Properties predicted by machine learning for known or invented materials (not calculations)

Compound  Space group  System  Method  Remark  Result
monoclinic TiH₂₉C₂₇NO₅  #15  -  ML-r2SCAN+rVV10  -  shear modulus μ 5 GPa
C in the Rh matrix (T = 750 K)  -  -  ML-r²SCAN  -  grain boundary segregation free energy -0.7 eV
Ba(110) on VSi-ended V3Si(001) (A15 structure)  -  -  ML-r2SCAN+rVV10  this method failed a lab check  work of separation 1.9 J m⁻²
(110)-oriented orthorhombic Cs₂SiSb₂ surface  #72  -  an ML model of the study of adsorption in HSE06+D4 (starting from r2SCAN's structures)  -  HSE06-D4 adsorption energy of CO -0.3 eV
tetragonal AgInSiTe₄  #82  -  ML-r²SCAN  -  average electron effective mass 0.5 m_e
KCa3Ti2Ta2O12  P4/mmm  (001) surface  ML-r²SCAN  -  γ_surf 0.9 J m⁻²
Cu3SbSe3  Pnma  Co on Cu's site  ML-r2SCAN with HSE06 band edges  further charges may be stable  acceptor ionization energy (-/0) 1.1 eV
orthorhombic Sr₄Ru₃Al  #25  -  ML-r²SCAN  -  estimated bandgap 0.0 eV
glassy Nb-Zr-Y-O (cation ratio Nb:Zr:Y = 70:23:7)  -  -  ML-r²SCAN  a learned potential made the glass  ε(0) 23
monoclinic Tb₂Al₃Si₂  #12  -  ML-r²SCAN  -  shear modulus μ 71 GPa
glassy germanium-antimony-tellurium-selenium (31 at.% Ge, 8 at.% Sb, 47 at.% Te and 14 at.% Se)  -  -  ML-r2SCAN+rVV10  a learned potential made the glass  formation energy per atom (E_form) 0.0 eV atom⁻¹
(10-11)-oriented rhombohedral Pd₂CuSc₄ surface  #166  -  ML-r²SCAN  -  work function 3.1 eV
glassy (La₀.₆₇Al₀.₃₃)₂O₃  -  -  ML-r2SCAN+rVV10  a learned potential made the glass  formation energy per atom (E_form) -3.6 eV atom⁻¹
monoclinic Ca₉CoSn₆BiTe  #11  -  ML-r²SCAN  without LO-TO splitting  highest-frequency Γ mode without LO–TO splitting 242 cm-1
rhombohedral Sr₇Ge(BO₃)₆  #148  vacancy on the O sublattice  ML-r2SCAN with HSE06 band edges  further charges may be stable  acceptor ionization energy (-/0) 5.4 eV
tetragonal ZnSr₄Te₅  #119  Sr interstitial  ML-r2SCAN+rVV10 with HSE06 band edges  further charges may be stable  trap level E_t − E_v (0/+) 2.0 eV
Fm-3m CdF₂(111)/P-3m1 HfSe₂(0001) interface  -  -  ML-r2SCAN+rVV10 with HSE06 band edges  -  valence band offset E_v(CdF₂) − E_v(HfSe₂) -3.4 eV
Dy3AmS6  P21212  -  ML-r²SCAN  -  effective mass of a hole (m*_h) 2.9 m_e
R-3c Ga₂O₃(10-11)/Pbca HfO₂(001) stack  -  -  ML-r2SCAN+rVV10  this method failed a lab check  work of separation 2.2 J m⁻²
interface of PbZrO₃ with SrHf₀.₂₅Zr₀.₇₅O₃ on a (001) PbHf₀.₂₅Ti₀.₇₅O₃ substrate  -  -  an ML model of a dielectric-dependent hybrid + spin-orbit coupling  this method failed a lab check  conduction band offset E_c(SrZr₀.₇₅Hf₀.₂₅O₃) − E_c(PbZrO₃) 1.4 eV
MnTi3Te6  R-3  (11-20) surface  ML-r²SCAN  -  work function 5.0 eV
rhombohedral Na₂ScNpO₆  #146  -  ML-r²SCAN  -  effective mass of a hole (m*_h) 4 m_e
HfTaIr4  I4/mcm  -  ML-r²SCAN  -  estimated bandgap 0.0 eV
tetragonal KLi₂VIn₂S₆  #97  -  ML-r2SCAN+rVV10  -  average electron effective mass 6 m_e